ML estimates for materials that may not exist

Calculations on CuTiBaO4 in Pm with ML-DD-r2SCANH with spin-orbit coupling yield a difference between the lowest direct and fundamental band gaps (E_dir − Eg) in DD-r2SCANH of 0.173 eV.
Calculations on Ga7S10 in R32 with ML-r2SCAN yield an energy separation between the two lowest conduction bands of 0.09 eV.
With ML-HSE06, we obtain for Sc_Mg in MgSc2Se4 in Fd-3m (remark: further charges may be stable) a donor level (+1/0) below Ec of 0.03 eV.
Calculations on Ir8Ni in I4/mmm with ML-r2SCAN yield a negative of the ratio of the real to the imaginary part of the permittivity at 633 nm of 0.68.
Calculations on YCsSeS in R3m with ML-r2SCAN+rVV10 shifted to the HSE06 gap yield an index of refraction at 589 nm for light polarized perpendicular to the c-axis of 2.36.
With ML-r2SCAN+D4, we obtain for mercury(II) hydroxide fluoride in R3m a theoretical density of 7.65 g/cm^3.
With ML-r2SCAN, we obtain for Rh4Zn11Mn2Li3 in C2/m a volume dependence of the magnetic moment, ∂ln m/∂ln V of 0.46.
Calculations on H_i in AlCuSeS in I2_12_12_1 (under the most favorable growth conditions for the defect) with ML-r2SCAN with HSE06 band edges (remark: further charges may be stable) yield a formation energy (charge +1, Fermi level at VBM) of 0.83 eV.
Calculations on Pd5AuGe in P4/mmm with ML-r2SCAN yield a theoretical density of 12.0 g/cm^3.
With ML-r2SCAN, we obtain for InAg9Hf2 in P4/mmm a σ_abs/V for a small spherical nanoparticle in water at λ = 400–700 nm of 20.1 μm²/μm³.
Calculations on Ca2ZnAs2 in R-3c with ML-r2SCAN+rVV10 and r2SCAN yield a wavenumber ν̃ of the most intense IR line of 195 1/cm.
Calculations on Zr3Nb40C2 in P4/mmm with ML-r2SCAN yield a g(EF) of 1.30 per eV per atom.
Calculations on Bi5Zr11 in I422 with ML-r2SCAN yield a T_lum (film thickness 10 nm) of 28.7 %.
Calculations on CsLiPuCl5 in C2/c with ML-r2SCAN+rVV10 yield a cohesion energy of 3.93 eV atom⁻¹.
Calculations on ScHS in P-6m2 with ML-r2SCAN yield a hole effective mass mh* in the (001) plane of 0.141 m_0.
With ML-r2SCAN, we obtain for VUO5 in Pbcm a Young's modulus E of 180 GPa.
Calculations on Ba3AgGa2 in Cmmm with ML-r2SCAN yield a reflectance at 650 nm of 59.3 %.
Calculations on ScBe2CsF8 in R-3 with ML-r2SCAN shifted to the HSE06 gap yield a birefringence at a wavelength of 589 nm of 0.0036.
Calculations on Sc2SrTe4 in Pnma with ML-r2SCAN+rVV10 and r2SCAN yield a hole-polaron mass m_pol of 0.44 m_0.
With ML-r2SCAN, we obtain for a (101)-oriented surface of ZnCaP14 in Pnma (from the bulk band edges) a CBM depth below vacuum of 3.57 eV.
With ML-r2SCAN, we obtain for Bi2Rh2Sc in P-4n2 a reflectance at 633 nm of 50.0 %.
Calculations on GaMo2BaF8 in P-1 with ML-r2SCAN shifted to the HSE06 gap yield an ideal PCE at 0.5 μm absorber thickness (direct transitions only) of 1.6 %.
With ML-r2SCAN+U, we obtain for GaBiO3 in R3m a ΘD of 304 K.
Calculations on Li3K3Te3As4 in P-3m1 with ML-r2SCAN+rVV10 yield a conduction-band effective mass parallel to the ab plane of 0.30 m_0.